## amorphous SiO2/HfO2 gate stack with 50% Ca–50% Sc oxide dipole layer
ML-r2SCAN results
remark: a learned potential made the glass; this method failed a lab check; the HfO2 is largely crystalline
Vth change: -0.524 V

## amorphous Si22Sb14Te64
ML-r2SCAN with HSE06's shift results
remark: a learned potential made the glass; this method failed a lab check
predicted Tauc-plot optical bandgap: 1.04 eV

## Y2Sn3N6 [C2/m]
ML-r2SCAN results
formation enthalpy: -0.59 eV/atom

## BaPtAs2O8 [#147]
ML-GW (G₀W₀@r2SCAN) results
predicted band-gap energy: 4.80 eV